Calculated results with some random noise added

approximate HSE06 predicts that gallium substituting for aluminum next to germanium replacing an aluminum atom in alpha-Al2O3 has a binding energy (positive if they attract) (between neutral defects) of 0.3 eV. approximate HSE06 predicts that a complex of a Ge atom occupying a Si site and P in place of one Si atom in silicon has a pair binding energy for a Fermi level at the conduction band's bottom of 0.36 eV. approximate HSE06 gives Ca substituting for La with a single Mg atom replacing Al as its nearest neighbour in rhombohedral LaAlO3 an energy lowering upon pairing, Ca_La(-1) + Mg_Al(-1) → Ca_La–Mg_Al(-2) of -0.19 eV. approximate HSE06 gives the nearest-neighbour pair of Be occupying one Ga site and the N_O substitutional defect in β-Ga2O3 (C2/m) (remark: the host may rearrange around Be_Ga–N_O(+3)) a binding energy (attraction positive) for Be_Ga(0) + N_O(+3) → Be_Ga–N_O(+3) of 2.07 eV.